Surrogate-model predictions

Q: What does ML-predicted hybrid DFT (HSE06) give for migration of the nickel interstitial in θ-aluminum oxide (singly positive)?
A: The migration barrier is 0.16 eV.

Task: estimate the ML-DFT (r2SCAN) result for Pt migration by the interstitial mechanism in Si (space group Fd-3m) (diamond-cubic, charge +2).
Answer: migration barrier 0.75 eV

Task: estimate the ML-predicted hybrid DFT (HSE06) result for a defect pair of lutetium incorporated on the hafnium sublattice and the beryllium interstitial in monoclinic hafnia (remark: shallow levels aren't counted).
Answer: (-/+) thermodynamic transition level above the valence band edge 4.59 eV

Q: What does surrogate hybrid DFT (HSE06) give for Be migration by the interstitial mechanism in C (space group Fd-3m) (diamond-cubic, charge 0)?
A: The migration barrier is 1.44 eV.

Task: estimate the surrogate hybrid DFT (HSE06) result for migration of the tungsten interstitial in 4H-silicon carbide (singly positive).
Answer: migration barrier 2.6 eV

Task: estimate the ML-hybrid DFT (HSE06) result for a defect pair of lithium incorporated on the zinc sublattice and titanium incorporated on the indium sublattice in InGaZnO$_4$ (IGZO) (space group P2/m) (an ordered alloy).
Answer: E$_{bind}$ (neutral defects, energy released on pairing) 2.8 eV

Task: estimate the estimated hybrid DFT (HSE06) result for a defect pair of substitutional niobium and substitutional palladium in Ge (germanium).
Answer: E$_{bind}$ (neutral defects, energy released on pairing) 1.21 eV

Task: estimate the surrogate hybrid DFT (HSE06) result for a defect pair of tungsten incorporated on the zirconium sublattice and the sodium interstitial in m-zirconium dioxide.
Answer: E$_{bind}$ ((W$_{\mathrm{Zr}}$–Na$_{\mathrm{i}}$)$^{•••}$ formed from W$_{\mathrm{Zr}}^{••}$ + Na$_{\mathrm{i}}^{•}$, energy released on pairing) -0.11 eV

Q: What does ML-predicted hybrid DFT (HSE06) give for N on O's site next to Zn on Si's site in α-quartz SiO2 (space group P3221) (remark: shallow levels aren't counted)?
A: The (0/+) thermodynamic transition level above the valence band edge is 1.9 eV.

Q: What does surrogate hybrid DFT (HSE06) give for a defect pair of arsenic incorporated on the silicon sublattice and oxygen incorporated on the silicon sublattice in zinc-blende Si$_{0.5}$Ge$_{0.5}$ (space group F$\bar{4}$3m) (an ordered alloy)?
A: The E$_{bind}$ ((As$_{\mathrm{Si}}$–O$_{\mathrm{Si}}$)$^{••}$ formed from As$_{\mathrm{Si}}^{•}$ + O$_{\mathrm{Si}}^{•}$, energy released on pairing) is -0.03 eV.

Q: What does estimated hybrid DFT (HSE06) give for a defect pair of sulfur incorporated on the nitrogen sublattice and the fluorine interstitial in GaN (gallium nitride)?
A: The E$_{bind}$ (E$_F$ at midgap, energy released on pairing) is 0.67 eV.

Task: estimate the ML-hybrid DFT (HSE06) result for In on Mo's site next to N on S's site in 2H-MoS2 (space group P63/mmc) (remark: shallow levels aren't counted).
Answer: (3-/2-) thermodynamic transition level above the valence band edge 1.15 eV

Q: What does estimated hybrid DFT (HSE06) give for a defect pair of tin incorporated on the calcium sublattice and yttrium incorporated on the calcium sublattice in fluorite calcium fluoride (remark: shallow levels aren't counted)?
A: The (+/3+) thermodynamic transition level above the valence band edge is 4.89 eV.